Estimates, from a fitted model

For each compound: ML-estimated bandgap [electronvolts]; ML-estimated thermal conductivity k [W/(m K)]; ML-estimated energy of formation [eV/atom]
Al0.96In0.04N is 5.54, 35.0, -1.57
K1.96Rb0.04SnCl6 is 4.22, 0.98, -1.72
Pr0.5La0.5VO4 is 3.28, 3.92, -3.14
K7P4Ta is 1.53, 1.09, -0.63
Al0.77In0.23As0.55Sb0.45 is 1.50, 6.2, -0.37
BeN4V2 is 1.06, 14.7, -0.80
Ga0.31In1.69Se3 is 1.93, 1.01, -0.67
As2FeNaO7 is 2.42, 3.93, -1.65
KYTe3O8 is 3.67, 1.32, -1.87
Mn0.94Zn0.06SiN2 is 3.67, 13.0, -1.03
Br3Cd3O18Sb7Zn2 is 3.02, 2.00, -1.49
Cd2Si is 0.51, 7.4, 0.02
LaLi3Sb2 is 0.57, 2.43, -0.95
Mg0.03Zn0.97Te is 2.31, 7.8, -0.61
KNa11O16V4 is 3.65, 1.97, -2.32
Cs2O8PbSe2 is 4.10, 0.80, -1.35
SiTe6Zn4 is 1.86, 2.33, -0.46
K0.1Na1.9Pt3O4 is 1.14, 6.4, -0.96
BiCl6K2Na is 3.21, 0.59, -1.71
Cs2TeGeBr6 is 1.69, 0.325, -1.20
BiOCl0.85I0.15 is 2.52, 0.94, -1.29
Zn6S5Br2 is 2.90, 1.97, -1.01
Ag2SiTe3 is 0.88, 0.408, -0.13
GaGdTe4Tl2 is 0.88, 0.471, -0.77